Ca4AuTl3 in P4/mmm, No. 123; ML-r2SCAN; CIELAB lightness L*: 82.5
In9Sn2Bi in P4/mmm, No. 123; ML-r2SCAN; CIELAB lightness L*: 94.1
TiTm2Rh in Immm, No. 71; ML-r2SCAN; CIELAB lightness L*: 78.0
Ni8Rh2Sb in C2/m; ML-r2SCAN; CIELAB lightness L*: 85.3
PdInSi in P4/nmm; ML-r2SCAN; CIELAB lightness L*: 76.7
Sr3Ni4Ga4 in I-43m, No. 217; ML-r2SCAN; CIELAB lightness L*: 76.2
HfV3As2P2 in P3m1, No. 156; ML-r2SCAN; CIELAB lightness L*: 75.1
LuCoGe2 in Cmcm, No. 63; ML-r2SCAN; CIELAB lightness L*: 70.1